These calculated values have been blurred a little, so none is exact

polar orthorhombic HfO2 [Pca21], C on O's site next to N on O's site | approximate HSE06 (remark: C_O–N_O(+5) may not be converged; the host may rearrange around C_O(+6); C_O(+6) may not be converged) | association energy for C_O(+6) + N_O(-1) → C_O–N_O(+5) 2.26 eV